Surrogate-model predictions

P4/mcc TaTe4(110) on C2/m MgV2O6(10-1) by surrogate r2SCAN+rVV10 (remark: this method failed a lab check: work of separation) → work per unit area to separate the interface into two free surfaces 0.34 J/m2
MnPt(001)/Pt2Si(100) by surrogate r2SCAN+rVV10 → work per unit area to separate the interface into two free surfaces 3.65 J/m2
Cu(001) on Ta2C(0001) (anti-CdI2 structure) by surrogate r2SCAN+rVV10 (remark: this method has passed no lab check, and failed one on pairs that react) → reversible work per unit area to separate the interface into two free surfaces 4.74 J/m2
FeB(110)/Ba3P4(110) by surrogate r2SCAN+rVV10 (remark: this method failed a lab check: work of separation) → work per unit area to separate the interface into two free surfaces 1.33 J/m2
LaCuO3(11-20)/rhombohedral Ga2O3(01-12) by surrogate r2SCAN+rVV10 (remark: this method failed a lab check: work of separation) → work per unit area to separate the interface into two free surfaces 1.2 J/m2
I4/mmm K2MgH4(001) on Pnma SrSnO3(010) by surrogate r2SCAN+rVV10 → work per unit area to separate the interface into two free surfaces 1.88 J/m2
Ti5Si3(10-11)/NaInS2(10-14) by surrogate r2SCAN+rVV10 (remark: this method failed a lab check: work of separation) → work per unit area to separate the interface into two free surfaces 2.2 J/m2
R-3m LiPb(11-20) on Pnma GaO2H(100) by surrogate r2SCAN+rVV10 (remark: this method failed a lab check: work of separation) → work per unit area to separate the interface into two free surfaces 0.61 J/m2